Predictions of a model fitted to DFT for real and hypothetical materials (not simulated directly):

K2MgSnSb2 (P42/nmc), at 300 K
functional: ML-r2SCAN+rVV10
frequency below which heat is carried (90%): 83 cm-1

Ca3Ga7Ag7Au (Cmcm, #63)
functional: ML-r²SCAN
lowest plasmon: 11.2 eV

FePd4Al3 (P4/mmm, #123)
functional: ML-r²SCAN
volume: 14.0 Å³/atom

SrSb2 (P-3m1, #164)
functional: ML-r²SCAN
states at the Fermi level: 0.112 per eV per atom

Ta2WNi9 (Pmmn, #59)
functional: ML-r²SCAN
predicted band gap with spin-orbit coupling: 0.00 eV

Sr3P2H4 (R-3m, #166)
functional: ML-r2SCAN+rVV10
magnetic moment: 0.000 μB/atom

Bi3Te4 (R-3m, #166)
functional: ML-r2SCAN+rVV10
interband ε2 (5 eV): 2.37

Pd3Zn (I4/mmm, #139)
functional: ML-r²SCAN
resistivity times mean free path along worst axis: 15.6 ×10⁻¹⁶ Ω m²